* PrNi4As2 (space group P42/mnm): ML-r²SCAN+rVV10 formation energy -0.61 eV atom⁻¹
* GaN(000-1) with a CuAl overlayer: ML-r²SCAN with HSE06 band edges (remark: this method failed a lab check) n-type Schottky barrier height 0.79 eV
* BeSb2Te4 (space group R-3m): ML-hybrid DFT (HSE06) high-frequency relative permittivity 19.3
* Ba2LaSbO6 (space group Fm-3m): ML-r²SCAN+U and HSE06 static relative permittivity 26.4
* Y2Zn2SiO7 (space group Cm): ML-r²SCANh (remark: without LO-TO splitting) highest-frequency Γ mode without LO–TO splitting 933 1/cm
* CuH29C22N13O5 (space group P3m1): ML-r²SCAN+rVV10 effective hole mass 15.2 mₑ
* Li4UO5 (space group I4/m), H(i) center, at the defect's most favorable μ limit: ML-r²SCAN with HSE06 band edges (remark: further charges may be stable) defect formation energy E^f for a mid-gap Fermi level 0.43 eV
* Pd(001) on YTaO4(−111) (M′-fergusonite structure): ML-r²SCAN+rVV10 with HSE06 band edges n-type Schottky barrier height 2.40 eV
* 1L-SnSe supported on PtTe: ML-r²SCAN+rVV10 with HSE06 band edges (remark: this method failed a lab check) n-type Schottky barrier height 1.23 eV
* Ba4Hf3O10(010) surface (space group Cmce), from the bulk band edges: ML-hybrid DFT (HSE06) valence band maximum below the vacuum level 4.75 eV
* β-Ga2O3/β-Ga0.5Al1.5O3 heterojunction, (010) orientation, at the in-plane lattice constant of β-Ga2O3: an ML model of a dielectric-dependent hybrid + SOC (remark: this method failed a lab check) conduction band offset Ec(β-Al1.5Ga0.5O3) − Ec(β-Ga2O3) 1.46 eV
* glassy germanium-arsenic-selenium (43 at.% Ge, 25 at.% As and 32 at.% Se): ML-DFT (r2SCAN) (remark: a learned potential made the glass) total dielectric constant (electronic + ionic) 19.1